{"formula": "rhenium in copper at 500 K", "xc": "ML-r²SCAN", "Gibbs free energy of grain boundary segregation [eV]": -0.26}
{"formula": "non-crystalline Si0.58Ti0.22Sc0.2OxNy (N/(N+O) = 0.39)", "xc": "ML-r²SCAN", "remark": "a learned potential made the glass", "per-atom formation energy [eV per atom]": -2.30}
{"formula": "Sc16Ge11Bi (210)", "sg": "#81", "xc": "ML-r²SCAN", "work function φ [eV]": 3.71}
{"formula": "Cd(10-10)/1L PtS2 junction", "xc": "ML-r²SCAN+rVV10 with HSE06 band edges", "remark": "this method failed a lab check", "Schottky barrier to the conduction band [eV]": 0.72}